## B1 In1 S10 Sc4 Sr1 (space group R3m, No. 160)
ML-r2SCAN+rVV10 results
gap slope with pressure: -21 meV/GPa

## copper(II) niobate (space group P2$_1$/m, No. 11)
ML-DFT-r2SCAN results
gap slope with pressure: -17 meV/GPa

## tripotassium arsenide (space group P6$_3$/mmc, No. 194)
ML-r2SCAN+rVV10 results
gap slope with pressure: 94 meV/GPa

## PbTiS3 (space group Pnma)
ML-DFT-r2SCAN results
gap slope with pressure: -66 meV/GPa

## cadmium(II) selenide (space group F$\bar{4}$3m, No. 216)
ML-r2SCAN+rVV10 results
gap slope with pressure: 40 meV/GPa

## La5Mo2O12 (space group C2/m)
ML-DFT-r2SCAN results
gap slope with pressure: -4 meV/GPa

## C10H6Br2O2S3 (space group P-1)
ML-r2SCAN+rVV10 results
gap slope with pressure: -96 meV/GPa

## Ca3 F22 In6 V1 (space group C2/c, No. 15)
ML-r2SCAN+U results
gap slope with pressure: 11 meV/GPa

## Cr1 O5 Pb1 V1 (space group C2/c, No. 15)
ML-r2SCAN+U results
gap slope with pressure: -11 meV/GPa

## Lu3 P4 S16 Y1 (space group P2$_1$/c, No. 14)
ML-r2SCAN+rVV10 results
gap slope with pressure: -22 meV/GPa

## NaIn5Se8 (space group P-42m)
ML-r2SCAN+rVV10 results
gap slope with pressure: 25 meV/GPa

## Al1 Br4 Tl1 (space group Pnna, No. 52)
ML-r2SCAN+U+rVV10 results
gap slope with pressure: -116 meV/GPa